These calculated values have been blurred a little, so none is exact

diamond-cubic C (space group Fd3̄m), vacancy-assisted diffusion of substitutional tellurium on carbon sites, q=0 | approximate r²SCAN (remark: r2SCAN's barrier changed by -0.51 eV from the smaller supercell to the larger, so it may not be converged in the cell's size) | barrier to long-range migration in three dimensions 10.35 eV
In2O3 (space group Ia-3), B migration by the vacancy mechanism, bixbyite, on In's site, paired with a vacancy of In, charge -3 | approximate r²SCAN | barrier to long-range migration in three dimensions 2.33 eV
Ni, vacancy-assisted diffusion of substitutional gold on nickel sites | approximate r²SCAN | barrier to long-range migration in three dimensions 0.68 eV
fluorite-type CaF₂ (space group Fm3̄m), migration of the cobalt interstitial, q=+1, unpaired electrons: 2 | approximate r²SCAN | barrier to long-range migration in three dimensions 1.44 eV
Si, migration of the zinc interstitial, q=+2 | approximate r²SCAN | barrier to long-range migration in three dimensions 0.52 eV
β-Ga₂O₃ (space group C2/m), vacancy-assisted diffusion of substitutional magnesium on gallium sites, q=-4 | approximate r²SCAN (remark: The guest and the vacancy have formal charges of one sign, so they may repel, and be kept together only by the definition) | migration energy (E_m) parallel to [0 1 0] 2.14 eV
zircon-type HfSiO₄ (space group I4₁/amd), migration of the nitrogen interstitial, q=-3 | approximate HSE | migration energy (E_m) parallel to [0 1 0] 1.73 eV
ZrN (space group Fm-3m), Ti migration by the vacancy mechanism, rock-salt, on Zr's site, paired with a vacancy of Zr | approximate r²SCAN (remark: The lowest form has the vacancy as far from the guest as the definition allows, so they may repel, and be kept together only by the definition) | barrier to long-range migration in three dimensions 4.03 eV
AlN, migration of the phosphorus interstitial, q=-1 | approximate r²SCAN | barrier to long-range migration in three dimensions 1.27 eV
ordered crystalline InGaZnO₄ (space group P2/m), migration of the magnesium interstitial, q=+2 | approximate HSE | migration energy (E_m) parallel to [0 1 0] 0.59 eV
Rh, migration of the hydrogen interstitial | approximate r²SCAN | barrier to long-range migration in three dimensions 0.64 eV
α-quartz GeO₂ (space group P3₁21), migration of the carbon interstitial, q=0 | approximate HSE | migration energy (E_m) parallel to [0 0 1] 2.86 eV
θ-Al₂O₃ (space group C2/m), vacancy-assisted diffusion of substitutional indium on aluminum sites, q=-3 | approximate r²SCAN | migration energy (E_m) parallel to [0 1 0] 3.12 eV
bixbyite Y₂O₃ (space group Ia3̄), migration of the silicon interstitial, q=+4 | approximate r²SCAN | barrier to long-range migration in three dimensions 3.17 eV
AlAs, vacancy-assisted diffusion of substitutional hafnium on aluminum sites, q=-2 | approximate r²SCAN | barrier to long-range migration in three dimensions 1.82 eV
SiC (space group P63mc), F migration by the interstitial mechanism, 4H, charge +1 | approximate r²SCAN | ΔE_m for migration in the (0 0 1) plane 1.17 eV
InP (space group F-43m), N migration by the interstitial mechanism, zinc-blende, charge 0, unpaired electrons: 1 | approximate r²SCAN (remark: In r2SCAN, at the highest saddle, a mostly filled level lies 0.20 eV above the host's conduction edge, so with that method's gap the defect may not hold this charge there) | barrier to long-range migration in three dimensions 1.52 eV
GaAs, vacancy-assisted diffusion of substitutional yttrium on gallium sites, q=-3 | approximate r²SCAN | barrier to long-range migration in three dimensions 2.73 eV
TiN, vacancy-assisted diffusion of substitutional silicon on titanium sites | approximate r²SCAN (remark: The lowest form has the vacancy as far from the guest as the definition allows, so they may repel, and be kept together only by the definition) | barrier to long-range migration in three dimensions 3.78 eV
rhombohedral LiTaO₃ (space group R3c), migration of the zinc interstitial, q=+2 | approximate HSE | ΔE_m for migration in the (0 0 1) plane 1.72 eV